Estimated by a model fitted to DFT

Within surrogate HSE06, the Ag-on-Al substitution and the Zr_Al substitutional defect on neighbouring sites in wurtzite AlN [P63mc] (remark: shallow levels aren't counted) is found to have a depth of the -1/-2 level below the CBM of 0.12 eV. Ca on Hf's site next to interstitial Cu in HfO2 [Pca21] was studied in ML-estimated HSE06 (remark: shallow levels aren't counted), where its 0/-1 transition level relative to the CBM (downward) equals 3.29 eV. The 1NN complex of Si on the O sublattice with substitutional C on the O site in alpha-quartz SiO2 was studied in ML-predicted HSE06 (remark: shallow levels aren't counted), where its CBM-referenced depth of ε(+3/+2) equals 7.56 eV. Zn substituting for Ga in the first coordination shell of Te at a site normally held by O in beta-Ga2O3 [C2/m] was studied in surrogate HSE06 (remark: shallow levels aren't counted), where its +5/+3 thermodynamic level below the CBM equals 3.17 eV. The nearest-neighbour pair of one Sr atom in place of a host Si atom and interstitial Mn in β-Si3N4 was studied in estimated HSE06 (remark: shallow levels aren't counted), where its ε(+2/+1) measured down from the conduction band edge equals 5 eV. A Ge_Al substitution paired with interstitial N in corundum (Al2O3) was studied in ML-estimated HSE06 (remark: shallow levels aren't counted), where its +2/+1 transition level relative to the CBM (downward) equals 5.79 eV. Within estimated HSE06 hybrid DFT, a vanadium interstitial defect next to a Cl atom occupying an O lattice site in cuprite (Cu2O) (remark: shallow levels aren't counted) is found to have an E_CBM - E(0/−) of 0.04 eV. A nearest-neighbor pair of P on the Ga site and substitutional N on the O sublattice in InGaZnO4 [P2/m] (an ordered alloy) was studied in ML-HSE06 (remark: shallow levels aren't counted), where its CBM-referenced depth of ε(+2/+1) equals 2.27 eV. Within ML-predicted HSE06, a nearest-neighbor pair of Sr replacing a Hf atom and a Lu atom occupying a Hf site in HfZrO4 [Pc] (an ordered alloy) (remark: shallow levels aren't counted) is found to have a depth of the +2/+1 level below the CBM of 5.19 eV. Within estimated HSE06, a nearest-neighbor pair of an extra, interstitial chromium atom and fluorine in place of one nitrogen atom in wurtzite GaN [P63mc] (remark: shallow levels aren't counted) is found to have a ε(+3/+2) measured down from the conduction band edge of 1.94 eV. A nearest-neighbor pair of Se in place of one Si atom and an O atom occupying a Si site in diamond cubic Si was studied in estimated HSE06 (remark: shallow levels aren't counted), where its transition level below conduction band (+2/+1) equals 0.74 eV. Within ML-predicted HSE06, beryllium substituting for gallium paired with tungsten at a gallium site in 3C-GaP (remark: shallow levels aren't counted) is found to have a charge transition level (+1/0) below the conduction band minimum of 1.37 eV. A nearest-neighbor pair of W replacing a B atom and Li in place of one B atom in zinc-blende BAs was studied in ML-estimated HSE06 (remark: shallow levels aren't counted), where its charge transition level (0/-1) below the conduction band minimum equals 0.51 eV. The Sc_W substitutional defect directly beside one Ta atom in place of a host W atom in bulk 2H-WS2 was studied in estimated HSE06 (remark: shallow levels aren't counted), where its -1/-2 thermodynamic level below the CBM equals 1.08 eV. Silicon substituting for oxygen paired with a V_O vacancy in wurtzite BeO was studied in ML-predicted HSE06 (remark: shallow levels aren't counted), where its ε(+1/0) measured down from the conduction band edge equals 5.63 eV. An iron atom at an interstitial site beside gallium substituting for magnesium in rock-salt MgO was studied in ML-HSE06 (remark: shallow levels aren't counted), where its CBM-referenced depth of ε(0/-1) equals 0.93 eV. La occupying one Ge site with the F-on-O substitution as its nearest neighbour in α-quartz GeO2 [P3121] was studied in ML-predicted HSE06 (remark: shallow levels aren't counted), where its +1/0 thermodynamic level below the CBM equals 4.2 eV. A vacancy of Ti next to interstitial vanadium (V, which isn't a vacancy) in tetragonal SrTiO3 [I4/mcm] was studied in ML-predicted DFT-HSE06 (remark: shallow levels aren't counted), where its (−/+) CTL below the CBM equals 2.25 eV. A complex of arsenic in place of one oxygen atom and hafnium on the yttrium site in bixbyite Y2O3 was studied in surrogate HSE06 (remark: shallow levels aren't counted), where its transition level below conduction band (-1/-2) equals 0.12 eV. A vacant O site in the first coordination shell of Ta substituting for Si in sinoite (Si2N2O) was studied in ML-predicted HSE06 (remark: shallow levels aren't counted), where its ε(+1/0) measured down from the conduction band edge equals 3.09 eV. Within estimated HSE06, the Ni interstitial and Na occupying one Si site on neighbouring sites in hafnon, HfSiO4 (remark: shallow levels aren't counted) is found to have a charge transition level (+3/+2) below the conduction band minimum of 7.13 eV. Within ML-predicted HSE06, Cu at an Al site beside Ca on the La site in rhombohedral LaAlO3 [R-3c] (remark: shallow levels aren't counted) is found to have a depth of the -1/-2 level below the CBM of 3.99 eV. Within surrogate HSE06, the Ta-on-In substitution as a nearest neighbour of Be substituting for In in zinc-blende InP [F-43m] (remark: shallow levels aren't counted) is found to have a +1/0 level below the conduction band minimum of 0.12 eV. Within ML-predicted HSE06, a complex of In in place of one Zn atom and Nb replacing a Zn atom in wurtzite ZnO (remark: shallow levels aren't counted) is found to have a depth of the +3/+2 level below the CBM of 0.97 eV.